# Values estimated by a neural network (not calculations)

With ML-r²SCAN with HSE06's shift, we obtain for amorphous Na47Si34Zr19 oxide (remark: a learned potential made the glass; this method failed a lab check) an estimated Tauc gap of 5.59 eV.

Calculations on amorphous boron hafnium oxide (B₀.₇₆Hf₀.₂₄O₁.₆₂) with ML-r2SCAN (remark: a learned potential made the glass) yield a static dielectric constant of 6.51.

Calculations on RbYHf₂O₆ in P2/m, monoclinic with ML-r²SCAN0 yield a static permittivity of 10.9.

Calculations on amorphous aluminum silicon bismuth oxide (Si/(Al+Si+Bi) = 0.4, Bi/(Al+Si+Bi) = 0.18) with ML-r2SCAN (remark: a learned potential made the glass) yield a static dielectric constant of 8.1.

Calculations on a-ITZO (Zn:Sn:In = 39:35:26) with ML-r²SCAN+rVV10 (remark: a learned potential made the glass) yield a Young's modulus of 112 GPa.

Calculations on NaAlSiO₄ in P6₃, hexagonal with ML-r2SCAN yield a static permittivity of 5.46.

Calculations on amorphous Fe79P15Co6 with ML-r2SCAN (remark: a learned potential made the glass; the modulus is about 15% above a fully relaxed glass's) yield a Young's modulus of 148 GPa.

Calculations on Ba₂YPd₉ in R3̄m, rhombohedral with ML-r2SCAN yield a plasma frequency of 2.48 eV.

Calculations on BaNb₂MoO₆ in Cmcm, orthorhombic with ML-r2SCAN yield a mean electron mass of 2.28 electron masses.

Calculations on Y₇ZnInSe₇S₆ in P4mm, tetragonal with ML-r2SCAN yield a mean electron mass of 0.30 electron masses.

Calculations on PtSnS in P2₁3, cubic (temperature: 300) with ML-r²SCAN+rVV10 yield a mean lattice thermal conductivity with one isotope of each element at 300 K by the Boltzmann equation in r2SCAN of 16.1 W/(m K).

With ML-r²SCAN with HSE06 band edges, we obtain for a substitutional chlorine impurity at the oxygen site (ClO) in BaCa₂Si₃O₉ in P1̄, triclinic (under the most favorable growth conditions for the defect) (remark: further charges may be stable) a formation energy with Fermi level in mid gap of 1.61 eV.

Calculations on a substitutional phosphorus impurity at the oxygen site (PO) in Hf₃SnO₈ in P2, monoclinic (under the most favorable growth conditions for the defect) with ML-r²SCAN with HSE06 band edges (remark: further charges may be stable) yield a formation energy with Fermi level in mid gap of 5.08 eV.

Calculations on TiTaAu in P4/nmm, tetragonal with ML-r2SCAN yield a shear modulus of 61 GPa.

With ML-r²SCAN+rVV10 with HSE06 band edges, we obtain for a Sc(0001) contact to ML GaTe (remark: this method failed a lab check) an electron barrier of 0.90 eV.

Calculations on Dy2Y3NbHgO11 in P21/c with ML-r²SCAN+D4 yield an energy of formation of -3.36 eV per atom.

With ML-r²SCAN with HSE06's shift, we obtain for In-Zr metallic glass (48 at.% Zr, balance In) (remark: a learned potential made the glass; this method failed a lab check) an estimated Tauc gap of 2.21 eV.

Calculations on BaSiN₂(010) grown on AlInP₂(100) [zincblende (110)] with ML-r²SCAN+rVV10 with HSE06 band edges yield a valence offset (film less substrate) of 1.16 eV.

With ML-r2SCAN, we obtain for Sr₉Ca₈Zn₂CrO₂₀ in Cmmm, orthorhombic a hole mass of 23.1 m_e.

With ML-DD-RSH-CAM with spin-orbit coupling, we obtain for Ba₁₆Mn₂Nb₃N₁₇ in C2/c, monoclinic an estimated band gap of 1.80 eV.

With ML-r2SCAN, we obtain for ordered CaSe₀.₅S₀.₅ in P4̄m2, tetragonal an electronic permittivity of 3.70.

Calculations on a TiN(001)/Pt₂Si(101) stack with ML-r²SCAN+rVV10 (remark: this method failed a lab check) yield a work of separation of 1.84 J/m².

With ML-HSE06, we obtain for BaCu₂O₄ in Fmmm, orthorhombic an estimated band gap of 2.66 eV.

With ML-r²SCAN+rVV10 with HSE06 band edges, we obtain for ZnTe(111)B grown on ZnGa₂S₄(100) a valence offset (film less substrate) of 1.73 eV.